Estimates for ideal, clean interfaces

1. Li(110)/hexagonal GaN(10-10) interface: surrogate r2SCAN+rVV10 (remark: this method failed a lab check: work of separation) work of separation 1.82 J/m²
2. Ta2AlC(0001)/CuInS2(103) interface: surrogate r2SCAN+rVV10 (remark: this method failed a lab check: work of separation) work of separation 3.22 J/m²
3. I4/mmm La2BiO2(101) on Fm-3m Ag(110): surrogate r2SCAN+rVV10 work of separation 1.23 J/m²
4. YbIn(100)/RuAl(111) interface: surrogate r2SCAN+rVV10 work of separation 3.9 J/m²
5. LaMg(110)/Ta4AlC3(0001) interface: surrogate r2SCAN+rVV10 work of separation 2.88 J/m²
6. Zr(10-10)/Al(100) interface: surrogate r2SCAN+rVV10 work of separation 3.4 J/m²
7. WN(10-10)/PbS(100) interface: surrogate r2SCAN+rVV10 (remark: this method failed a lab check: work of separation) work of separation 0.76 J/m²
8. hexagonal Si3N4(10-10)/BaZnF4(110) interface: surrogate r2SCAN+rVV10 work of separation 1.69 J/m²